monoclinic Cd2 Mg3 Na2 S4 Se4 Sn1 in Cc, #9 / ML-r2SCAN+rVV10 / conduction-band effective mass: 0.3 m_0
tetragonal intermetallic Mg₄TaRh₅ in P4/mmm, #123, Mg_Ta + Ta_Mg antisite pair, charge: 0 / ML-r2SCAN / close anti-site pair energy: 0.1 eV
Mo (110)/BaO (001) stack / ML-r2SCAN+rVV10 with HSE06 band edges / Φ_Bn: 0.5 eV
cubic intermetallic RuZn in Pm3̄m, #221, (210) surface / ML-r2SCAN+rVV10 / electron work function: 4.6 eV